crystal, theory, remark, ideal work of separation (W_sep) [J m-2]
ZrS (001)/zinc-blende BN (110) stack, ML-r2SCAN+rVV10, this method failed a lab check, 0.5
In (110)/Nb₃B₄ (001) stack, ML-r2SCAN+rVV10, this method failed a lab check, 3.0
ZrS₂ (0001)/ZrGe₂ (010) stack, ML-r2SCAN+rVV10, this method failed a lab check, 1.5
"NaHoS₂ (101̄1)/PbSe (100) stack, coincidence cell 2", ML-r2SCAN+rVV10, this method failed a lab check, 0.5
ferroelectric orthorhombic HfO₂ (110)/TmMg (110) stack, ML-r2SCAN+rVV10, this method failed a lab check, 2.6
SrTl (100)/tetragonal GeO₂ (100) stack, ML-r2SCAN+rVV10, this method failed a lab check, 2.2
P63/mmc Mg(0001) on Pnnm RuP2(010), ML-r2SCAN+rVV10, this method failed a lab check, 1.8
"Ima2 Ca2Ga2O5(010) on Pnma GeS(001), fit 3", ML-r2SCAN+rVV10, this method failed a lab check, 0.7
R-3m Sr2NBr(10-14) on I-42d CuInS2(110), ML-r2SCAN+rVV10, this method failed a lab check, 0.9
ZrS₂ (0001)/Al₂Ge₂O₇ (111̄) stack, ML-r2SCAN+rVV10, this method failed a lab check, 0.3
Al (111)/CaTiO₃ (010) stack, ML-r2SCAN+rVV10, this method failed a lab check, 1.4
Mo₂C (010)/FePt (100) stack, ML-r2SCAN+rVV10, this method failed a lab check, 4.6
I4/mmm TiAl3(112) on Pm-3m Pd3Sn(111), ML-r2SCAN+rVV10, this method failed a lab check, 3.4
"LaN (100)/Al₄C₃ (0001) stack, coincidence cell 2", ML-r2SCAN+rVV10, this method failed a lab check, 1.1
Nb₅N₆ (0001)/Ta₂O₅ (100) stack, ML-r2SCAN+rVV10, this method failed a lab check, 1.8
FeB (001)/LiF (100) stack, ML-r2SCAN+rVV10, this method failed a lab check, 0.5
CuAlS₂ (110)/AgGaS₂ (101) stack, ML-r2SCAN+rVV10, this method failed a lab check, 0.7
Ti₅Al₂C₃ (0001)/SrAu₂O₄ (110) stack, ML-r2SCAN+rVV10, this method failed a lab check, 6.4
"P-62m Pd2Ge(10-10) on Fm-3m Cu(111), fit 4", ML-r2SCAN+rVV10, this method failed a lab check, 3.0
ScAl₃N₄ (010) [wurtzite (11-20)]/zinc-blende BN (110) stack, ML-r2SCAN+rVV10, this method failed a lab check, 1.3
"HoMg (110)/Ge₂ON₂ (110) stack, coincidence cell 2", ML-r2SCAN+rVV10, this method failed a lab check, 3.4
P42/mnm GeO2(100) on P4/nmm LaSF(001), ML-r2SCAN+rVV10, this method failed a lab check, 0.6
Ar (100)/InP (100) stack, ML-r2SCAN+rVV10, this method failed a lab check, 0.1
TlInSe₂ (100)/cubic TiO₂ (111) stack, ML-r2SCAN+rVV10, this method failed a lab check, 0.3